Estimated by a model fitted to DFT

Crystal; Functional; Remark; Work of separation [J m-2]
film of YPt3 (100) on In (101); ML-predicted r2SCAN+rVV10; -; 3.34
film of Ti2InN (0001) on YPt2 (111); ML-predicted r2SCAN+rVV10; -; 4.91
film of Rh (111) on W2C (101); ML-predicted r2SCAN+rVV10; -; 4.94
film of LaB6 (111) on tetragonal MoO2 (101); ML-predicted r2SCAN+rVV10; -; 2.27
Ag (111)/Al2O3 (11−20) (corundum structure); ML-predicted r2SCAN+rVV10; this method failed a lab check: a work of adhesion's change between two substrates; 0.74
film of Pd (100) on Cu2CdGeTe4 (103); ML-predicted r2SCAN+rVV10; this method failed a lab check: work of separation; 2.61
film of Ti3Al (0001) on Na (111); ML-predicted r2SCAN+rVV10; -; 1.26
film of Cu (110) on ScPd3 (110); ML-predicted r2SCAN+rVV10; -; 3.41
film of YB6 (111) on ScAl3N4 (010) [wurtzite (11-20)]; ML-predicted r2SCAN+rVV10; this method failed a lab check: work of separation; 2.09
Pm-3m LaPd3(111) on R-3c InF3(0001); ML-predicted r2SCAN+rVV10; this method failed a lab check: work of separation; 1.78
film of V3Si (100) on ε-GaSe (0001); ML-predicted r2SCAN+rVV10; this method failed a lab check: work of separation; 1.37
film of VB (010) on Y2C3 (100); ML-predicted r2SCAN+rVV10; -; 3.51
film of Nb2Se (100) on rhombohedral Ga2O3 (10-11); ML-predicted r2SCAN+rVV10; this method failed a lab check: work of separation; 1.65
film of Hf (10-11) on Mo5Ge3 (110); ML-predicted r2SCAN+rVV10; -; 4
Ga (010)/ThO2 (111) (fluorite structure); ML-predicted r2SCAN+rVV10; this method failed a lab check: a work of adhesion's change between two substrates; 0.76
film of CaCO3 (21-34) on BaCu2Se2 (001); ML-predicted r2SCAN+rVV10; -; 0.89
Fm-3m HfN(100) on P4/mcc TaTe4(110); ML-predicted r2SCAN+rVV10; -; 1.04
P6/mmm ThIr5(0001) on Fm-3m Cu(111); ML-predicted r2SCAN+rVV10; -; 4.15
film of Ti2AlC (0001) on Nb3B4 (001); ML-predicted r2SCAN+rVV10; -; 4.01
film of V2AlC (10-10) on InGaO3 (0001); ML-predicted r2SCAN+rVV10; this method failed a lab check: work of separation; 1.69
film of LaCd (110) on Si (111); ML-predicted r2SCAN+rVV10; this method failed a lab check: work of separation; 2.67
film of TaNi2 (001) on Bi3Se4 (0001); ML-predicted r2SCAN+rVV10; -; 2.26
Pm-3m MgAu(111) on P63/mcm Sc5Si3(0001); ML-predicted r2SCAN+rVV10; -; 2.8
P43212 SiO2(001) on P-3m1 Rb2PtC2(10-10); ML-predicted r2SCAN+rVV10; -; 0.89
film of HfTe2 (0001) on NbAs2 (20-1); ML-predicted r2SCAN+rVV10; -; 0.45
film of YPt2 (110) on Ti5Al2C3 (0001); ML-predicted r2SCAN+rVV10; -; 4.3
film of Ta3B2 (100) on Zr2Si (101); ML-predicted r2SCAN+rVV10; -; 3.94
film of Ra (110) on ZrS (001); ML-predicted r2SCAN+rVV10; -; 0.77
film of PdCu3 (100) on Y2C3 (100); ML-predicted r2SCAN+rVV10; -; 2.61
film of NbPd3 (112) on Ag (110); ML-predicted r2SCAN+rVV10; -; 2.58
film of TbAs (100) on TaN (11-20) [P-62m]; ML-predicted r2SCAN+rVV10; -; 1.35
film of Co2FeAl (111) on Nb3S4 (10-10); ML-predicted r2SCAN+rVV10; -; 2.45